Estimates, from a fitted model

For each compound: ML-estimated band gap [eV]; ML-estimated Debye temperature [K]; ML-estimated melting point [K]
cesium mercury lead bromide Cs₅HgPb₆Br₁₉ | 2.6 109 712
silver copper hafnium selenide Ag₀.₀₁Cu₀.₀₄HfSe₂ | 1.2 192 1698
K3TeH0.95F0.05 | 3.4 208 925
lanthanum cadmium silver telluride LaCdAgTe₃ | 1.3 167 1243
Na0.2Li0.8NbO3 | 3.6 531 1429
Bi3In2S7I | 1.6 189 1082
GeHfS₃ | 1.7 235 1282
Tl4SnI6 | 2.1 105 637
InNbS4 | 1.6 257 1234
Cs₂Ge₂MnO₇ | 2.7 292 1258
Ge₀.₈₉Sn₀.₁₁Bi₂Te₄ | 0.21 155 829
indium gallium arsenide In₀.₅₈Ga₀.₄₂As | 0.71 269 1197
YPSe4 | 1.9 204 1173
P₆Pt₂Sr₅ | 0.48 277 1536
H₃Ho₂NaO₅ | 5.3 400 1287
tin manganese sulfide Sn₀.₇₅Mn₀.₂₅S | 1.2 225 1012
Te₀.₉Se₀.₁O₃ | 3.1 502 1133
Mo₂O₁₁Rb₂Se₂ | 3.3 257 905
cesium aluminum sulfide CsAlS₂ | 4.7 187 1284
BaNaSc5O9 | 5.1 539 2127
Cu2GeS1.32Se1.68 [Cc] | 1.2 272 990
niobium fluoride Nb₃F₈ | 1.3 342 1210
LaO₁₂S₃Tb | 7.4 372 1145
CeK₂O₁₂Te₃ | 2.8 338 1225